ML estimates for materials that may not exist (not calculations)

Calculations on TiN(001) in contact with wolframite-type MgWO₄(010) with ML-r2SCAN+rVV10 with HSE06 band edges yield an n-type SBH of 0.25 eV.
Calculations on Pd(111) in contact with antifluorite-type Li₂O(110) with ML-r2SCAN+rVV10 with HSE06 band edges yield an n-type SBH of 4.14 eV.
Calculations on Ta(110) in contact with rhombohedral perovskite-type LaAlO₃(112̄0) with ML-r2SCAN+rVV10 with HSE06 band edges yield an n-type SBH of 1.14 eV.
With ML-r2SCAN+rVV10 with HSE06 band edges, we obtain for Zn(0001) in contact with scheelite-type BaWO₄(001) an n-type SBH of 2.00 eV.
With ML-r2SCAN+rVV10 with HSE06 band edges, we obtain for Ag(111) in contact with orthorhombic perovskite-type CaSnO₃(001) an n-type SBH of 0.91 eV.
With ML-r2SCAN+rVV10 with HSE06 band edges, we obtain for Cu3Au(111) on ZrO2(101) (tetragonal zirconia structure) an n-type SBH of 1.75 eV.
With ML-r2SCAN+rVV10 with HSE06 band edges, we obtain for CuPd(110) in contact with Si₃N₄(101̄0) (β-silicon nitride type) an n-type SBH of 3.90 eV.
Calculations on Rh(111) in contact with litharge-type PbO(001) with ML-r2SCAN+rVV10 with HSE06 band edges yield an n-type SBH of 0.80 eV.
Calculations on Cu(001) in contact with shcherbinaite-type V₂O₅(001) with ML-r2SCAN+rVV10 with HSE06 band edges yield an n-type SBH of 0.48 eV.
Calculations on Fe(110) in contact with orthorhombic perovskite-type CaSnO₃(001) with ML-r2SCAN+rVV10 with HSE06 band edges yield an n-type SBH of 0.33 eV.
With ML-r2SCAN+rVV10 with HSE06 band edges, we obtain for Re(0001) in contact with Ti-terminated orthorhombic perovskite-type CaTiO₃(010) an n-type SBH of 0.46 eV.
Calculations on AgMg(110) in contact with SiO₂(101) (α-cristobalite type) with ML-r2SCAN+rVV10 with HSE06 band edges yield an n-type SBH of 2.91 eV.
Calculations on Ti(0001) in contact with rutile-type SnO₂(110) with ML-r2SCAN+rVV10 with HSE06 band edges yield an n-type SBH of -0.41 eV.
Calculations on Pd(001) in contact with wolframite-type InTaO₄(1̄11) with ML-r2SCAN+rVV10 with HSE06 band edges yield an n-type SBH of 2.49 eV.
Calculations on Mo(110) on ZrO2(−111) (baddeleyite structure) with ML-r2SCAN+rVV10 with HSE06 band edges yield an n-type SBH of 1.38 eV.
Calculations on V(110) in contact with thortveitite-type Sc₂Si₂O₇(111) with ML-r2SCAN+rVV10 with HSE06 band edges yield an n-type SBH of 1.76 eV.
Calculations on Mg(0001) in contact with lithium niobate-type LiTaO₃(112̄0) with ML-r2SCAN+rVV10 with HSE06 band edges yield an n-type SBH of 0.61 eV.
Calculations on Ni(111) on LiGaO2(010) (β-NaFeO2 structure) with ML-r2SCAN+rVV10 with HSE06 band edges yield an n-type SBH of 1.68 eV.
With ML-r2SCAN+rVV10 with HSE06 band edges, we obtain for K(110) on ZrO2(210) (polar orthorhombic hafnia structure) an n-type SBH of 0.80 eV.
Calculations on Fe(110) on CeO2(110) (fluorite structure) with ML-r2SCAN+rVV10 with HSE06 band edges yield an n-type SBH of 0.66 eV.
Calculations on Ni(111) in contact with fluorite-type SrF₂(110) with ML-r2SCAN+rVV10 with HSE06 band edges yield an n-type SBH of 3.96 eV.
With ML-r2SCAN+rVV10 with HSE06 band edges, we obtain for Rh(111) in contact with spinel-type ZnAl₂O₄(001) an n-type SBH of 2.96 eV.
With ML-r2SCAN+rVV10 with HSE06 band edges, we obtain for Hf(0001) in contact with olivine-type Mg₂SiO₄(100) an n-type SBH of 2.26 eV.
With ML-r2SCAN+rVV10 with HSE06 band edges, we obtain for Cu₃Au(111) in contact with rock salt-type KBr(110) an n-type SBH of 2.47 eV.
With ML-r2SCAN+rVV10 with HSE06 band edges, we obtain for Tl(0001) in contact with In₂O₃(112̄0) (corundum type) an n-type SBH of -0.57 eV.
With ML-r2SCAN+rVV10 with HSE06 band edges, we obtain for Ni(111) in contact with orthorhombic perovskite-type LaScO₃(001) an n-type SBH of 2.46 eV.
Calculations on CuPd(110) in contact with rutile-type MgF₂(100) with ML-r2SCAN+rVV10 with HSE06 band edges yield an n-type SBH of 2.96 eV.
Calculations on Mo(110) in contact with zircon-type HfSiO₄(101) with ML-r2SCAN+rVV10 with HSE06 band edges yield an n-type SBH of 2.97 eV.
With ML-r2SCAN+rVV10 with HSE06 band edges, we obtain for Re(0001) on HfO2(100) (polar orthorhombic hafnia structure) an n-type SBH of 2.09 eV.
With ML-r2SCAN+rVV10 with HSE06 band edges, we obtain for CuPd(110) on YAlO3(001) (orthorhombic perovskite structure) an n-type SBH of 3.94 eV.
With ML-r2SCAN+rVV10 with HSE06 band edges, we obtain for Mg(0001) on MgCO3(10−14) (calcite structure) an n-type SBH of 1.79 eV.